Estimated by a model fitted to DFT

## InGaAs$_{2}$(001) [P$\bar{4}$m2] [zincblende (100)] on C(100) [Fd$\bar{3}$m]
ML-estimated r²SCAN+rVV10 results
work of separation (WoS): 2.85 J/m²

## Ti$_{2}$AlN(0001) [P6$_{3}$/mmc] on Cs$_{2}$S$_{3}$(110) [Cmc2$_{1}$]
ML-estimated r²SCAN+rVV10 results
remark: this method failed a lab check: work of separation
work of separation (WoS): 1.45 J/m²

## ThRh$_{3}$(100) [Pm$\bar{3}$m] on In$_{4}$Se$_{3}$(010) [Pnnm]
ML-estimated r²SCAN+rVV10 results
remark: this method failed a lab check: work of separation
work of separation (WoS): 2.37 J/m²

## CaSe(100) [Fm$\bar{3}$m] on SrTe(100) [Fm$\bar{3}$m]
ML-estimated r²SCAN+rVV10 results
work of separation (WoS): 0.33 J/m²

## TiN(001)/Ti-terminated 211 MAX-type Ti$_{2}$GaC(0001)
ML-estimated r²SCAN+rVV10 results
remark: this method has passed no lab check, and failed one on pairs that react
interfacial cleavage energy: 2.99 J/m²

## YGe$_{3}$(010) [Cmcm] on SrNbO$_{3}$(010) [Pnma]
ML-estimated r²SCAN+rVV10 results
work of separation (WoS): 2.98 J/m²

## Pm-3m ZrIr3(100) on P4/mmm MnIr(101)
ML-estimated r²SCAN+rVV10 results
work of separation (WoS): 5.22 J/m²

## Fm-3m YN(100) on R-3c Ga2O3(10-11)
ML-estimated r²SCAN+rVV10 results
work of separation (WoS): 1.71 J/m²

## Ru(0001) [P6$_{3}$/mmc] on Hf(0001) [P6$_{3}$/mmc]
ML-estimated r²SCAN+rVV10 results
work of separation (WoS): 5.6 J/m²

## HoTl(100) [Pm$\bar{3}$m] on TbZn(100) [Pm$\bar{3}$m]
ML-estimated r²SCAN+rVV10 results
work of separation (WoS): 2.8 J/m²

## PdCu$_{3}$(100) [Pm$\bar{3}$m] on LaNi$_{2}$(100) [Fd$\bar{3}$m]
ML-estimated r²SCAN+rVV10 results
work of separation (WoS): 3.37 J/m²

## Ta$_{2}$N(11$\bar{2}$$\bar{1}$) [P$\bar{3}$1m] on CaBr$_{2}$(100) [Pnnm]
ML-estimated r²SCAN+rVV10 results
remark: this method failed a lab check: work of separation
work of separation (WoS): 0.6 J/m²

## LaRu$_{2}$(110) [Fd$\bar{3}$m] on Ba$_{2}$TiO$_{4}$(10$\bar{1}$) [P2$_{1}$/c]
ML-estimated r²SCAN+rVV10 results
remark: this method failed a lab check: work of separation
work of separation (WoS): 1.56 J/m²

## Ni$_{3}$Si(111) [Pm$\bar{3}$m] on Ti$_{3}$AlC(100) [Pm$\bar{3}$m]
ML-estimated r²SCAN+rVV10 results
work of separation (WoS): 3.76 J/m²

## AgIn$_{5}$Se$_{8}$(001) [P$\bar{4}$2m] on Ba$_{2}$CaWO$_{6}$(001) [I4/m]
ML-estimated r²SCAN+rVV10 results
work of separation (WoS): 0.64 J/m²

## Pm-3m HoMg(100) on Fm-3m Au(100)
ML-estimated r²SCAN+rVV10 results
work of separation (WoS): 3.44 J/m²

## Ta$_{2}$Si(101) [I4/mcm] on ScPt$_{3}$(100) [Pm$\bar{3}$m]
ML-estimated r²SCAN+rVV10 results
work of separation (WoS): 4.73 J/m²

## RbHoSe$_{2}$(10$\bar{1}$4) [R$\bar{3}$m] on BaMg$_{2}$As$_{2}$(10$\bar{1}$1) [P$\bar{3}$m1]
ML-estimated r²SCAN+rVV10 results
work of separation (WoS): 0.66 J/m²

## MoC(10$\bar{1}$1) [P$\bar{6}$m2] on Pt(111) [Fm$\bar{3}$m]
ML-estimated r²SCAN+rVV10 results
work of separation (WoS): 4.34 J/m²

## TaS$_{3}$(10$\bar{1}$) [P2$_{1}$/m] on CaZnF$_{4}$(101) [I4$_{1}$/a]
ML-estimated r²SCAN+rVV10 results
remark: this method failed a lab check: work of separation
work of separation (WoS): 0.34 J/m²

## Im-3m K(111) on I4/mcm Cr5B3(112)
ML-estimated r²SCAN+rVV10 results
work of separation (WoS): 1.53 J/m²

## Co$_{2}$FeAl(100) [Fm$\bar{3}$m] on RuAs$_{2}$(101) [Pnnm]
ML-estimated r²SCAN+rVV10 results
remark: this method failed a lab check: work of separation
work of separation (WoS): 3.31 J/m²

## I4/m Nb4N5(100) on I4/mmm In(001)
ML-estimated r²SCAN+rVV10 results
work of separation (WoS): 1.29 J/m²

## NiAl(110)/anti-CdI2-type Nb$_{2}$C(01$\bar{1}$1)
ML-estimated r²SCAN+rVV10 results
remark: this method has passed no lab check, and failed one on pairs that react
interfacial cleavage energy: 3.24 J/m²